* Pt(110) on NbB(111): ML-r²SCAN+rVV10 (remark: this method failed a lab check) work of separation 5.23 J m⁻²
* TaAs(101) on SrZn2As2(0001): ML-r²SCAN+rVV10 (remark: this method failed a lab check) work of separation 1.49 J m⁻²